{"formula": "monoclinic Sc5Sb2Te5", "sg": "C2/m, No. 12", "xc": "ML-r²SCAN", "plasma frequency [eV]": 2.1}
{"formula": "cubic Ce", "sg": "Fm-3m, No. 225", "xc": "ML-r²SCAN", "plasma frequency [eV]": 5.1}
{"formula": "rhombohedral ZrCo5As6Au5", "sg": "R3, No. 146", "xc": "ML-r²SCAN", "plasma frequency [eV]": 2.2}
{"formula": "tetragonal Y5In4Sn", "sg": "P4/mmm, No. 123", "xc": "ML-r²SCAN", "plasma frequency [eV]": 3.6}